Estimated by a model fitted to DFT

{"compound": "tetragonal ZrO2", "system": "As interstitial carrying total charge +3", "method": "ML-HSE06", "energy barrier for diffusion (excluding formation) [eV]": 1.88}
{"compound": "m-HfO2", "system": "1NN complex of the Ti_Hf substitutional defect with the Hf_i defect", "method": "ML-predicted HSE06", "binding energy with pair and constituents neutral [eV]": 2.66}